Machine-learning estimates (not first-principles results).

Within ML-r²SCAN, Os2Sn5O10 [C2221, No. 20] (absolute temperature 300 K) is found to have a C_V per unit volume of 2.24 MJ/(m³ K).
AlCoCa2O5 [P21/c, No. 14] was studied in ML-r²SCAN, where its estimated slope of the minimum direct gap vs. ln(V/V_0) equals -0.43 eV.
Within ML-r²SCAN, Sr6Ag5Ga [Immm] is found to have an ε_2 at 0.5 eV excluding the intraband (Drude) term of 77.
Fe3IrSn4 [R3] was studied in ML-r²SCAN, where its bulk modulus (K) equals 96 GPa.
MgHf2P2O8F2 [P1, No. 1] was studied in ML-r²SCAN+U shifted to the HSE06 gap, where its long-wavelength limit of the optical refractive index n_∞ equals 1.70.
Within ML-r²SCAN, ZnBa2TeO6 [Fm-3m, No. 225] is found to have a high-frequency edge of the phonon DOS of 716 cm^-1.
NbHf2Ti3N6 [R3, No. 146] was studied in ML-r²SCAN, where its DOS(E_F) equals 0.388 per eV per atom.
Ir2RhV [Cmcm] was studied in ML-r²SCAN, where its speed of longitudinal sound waves equals 5.85 km/s.